Estimates for ideal, clean interfaces

At the surrogate r2SCAN+rVV10 level, hexagonal MoSe2(0001)/β-Zr2N2S(0001) shows an ideal work of separation (W_sep) of 0.34 J/m².

According to surrogate r2SCAN+rVV10, tetragonal Sr4As2O(001)/trigonal GaAsO4(01-12) has an ideal work of separation (W_sep) of 1.51 J/m².

According to surrogate r2SCAN+rVV10, hexagonal YGa2(10-11)/rhombohedral SrCN2(01-12) (remark: this method failed a lab check: work of separation) has an ideal work of separation (W_sep) of 0.83 J/m².

According to surrogate r2SCAN+rVV10, Fm-3m BaSe(100) on R-3c AlF3(10-14) has an ideal work of separation (W_sep) of 0.47 J/m².

According to surrogate r2SCAN+rVV10, Fm-3m Au(110) on I4/mmm In(101) has an ideal work of separation (W_sep) of 2.11 J/m².

According to surrogate r2SCAN+rVV10, TiSi2-type RuAl2(111)/orthorhombic GeS(001) has an ideal work of separation (W_sep) of 1.23 J/m².

According to surrogate r2SCAN+rVV10, α-W(110)/monoclinic As2Te3(100) (remark: this method failed a lab check: work of separation) has an ideal work of separation (W_sep) of 2.72 J/m².

At the surrogate r2SCAN+rVV10 level, γ′-Cu3Al(001)/hexagonal Sm(0001) shows an ideal work of separation (W_sep) of 2.78 J/m².

At the surrogate r2SCAN+rVV10 level, hcp Os(10-11)/MAX-phase Zr2InN(0001) shows an ideal work of separation (W_sep) of 5.71 J/m².

According to surrogate r2SCAN+rVV10, cubic RhSi(110)/fcc Cu(100) has an ideal work of separation (W_sep) of 2.89 J/m².

According to surrogate r2SCAN+rVV10, bcc K(110)/orthorhombic MgB4(100) (remark: this method failed a lab check: work of separation) has an ideal work of separation (W_sep) of 0.96 J/m².

At the surrogate r2SCAN+rVV10 level, hexagonal TaSi2(10-10)/cubic ZnS(110) (remark: this method failed a lab check: work of separation) shows an ideal work of separation (W_sep) of 1.56 J/m².

At the surrogate r2SCAN+rVV10 level, P-3m1 Sc2C(01-11) on Pnma TcP3(100) (remark: this method failed a lab check: work of separation) shows an ideal work of separation (W_sep) of 2.44 J/m².

At the surrogate r2SCAN+rVV10 level, V(110)/β-gallia-type Ga2O3(100) (remark: this method failed a lab check: a work of adhesion's change between two substrates) shows a separation work of 2.46 J/m².

According to surrogate r2SCAN+rVV10, R-3m RbSmO2(0001) on P4/nmm PbBrF(001) has an ideal work of separation (W_sep) of 0.22 J/m².

According to surrogate r2SCAN+rVV10, Pm-3m NbO(100) on Pm-3m PdCu3(100) has an ideal work of separation (W_sep) of 3.51 J/m².